Estimated by a model fitted to DFT

ZnTe in F-43m, Cl on Te's site next to Ge on Zn's site
functional: surrogate HSE06
remark: shallow levels aren't counted
(+1/+3) transition level below the conduction band: 2.05 eV

C in Fd-3m, Va(C)–Fe(i) complex
functional: estimated HSE06
remark: shallow levels aren't counted
(-1/0) acceptor level below the conduction band: 2.26 eV

HfSiO4 in I41/amd, Al(Hf)–Ga(Si) complex
functional: ML-predicted HSE06
remark: shallow levels aren't counted
(-2/-1) double acceptor level below the conduction band: 5.74 eV

GaAs, Sc(Ga)–Va(As) complex
functional: ML-predicted HSE06
remark: shallow levels aren't counted
(-1/+1) transition level below the conduction band: 0.63 eV

4H-SiC, Be(C)–Cl(C) complex
functional: surrogate HSE06
remark: shallow levels aren't counted
(-1/0) acceptor level below the conduction band: 0.38 eV

rhombohedral LaAlO3 in R-3c, C on O's site next to interstitial Li
functional: estimated HSE06
remark: shallow levels aren't counted
(0/+1) donor level below the conduction band: 2.55 eV

zinc-blende BAs, Li(B)–Fe(i) complex
functional: ML-estimated HSE06
remark: shallow levels aren't counted
(0/+1) donor level below the conduction band: 1.78 eV

Ge, Ag(Ge)–Ga(Ge) complex
functional: ML-HSE06
remark: shallow levels aren't counted
(-2/-1) double acceptor level below the conduction band: 0.26 eV

cubic Sc2O3 in Ia-3, B(Sc)–P(Sc) complex
functional: estimated HSE06
remark: shallow levels aren't counted
(-4/-3) transition level below the conduction band: 0.29 eV

2H-WS2 in P63/mmc, F(S)–Sn(W) complex
functional: estimated HSE06
remark: shallow levels aren't counted
(-1/0) acceptor level below the conduction band: 1.49 eV

BN in F-43m, Hf on B's site next to Se on N's site
functional: ML-estimated HSE06
remark: shallow levels aren't counted
(+1/+2) double donor level below the conduction band: 2.23 eV

diamond cubic Si in Fd-3m, interstitial Cr next to interstitial Cr
functional: ML-predicted HSE06
remark: shallow levels aren't counted
(+1/+2) double donor level below the conduction band: 0.63 eV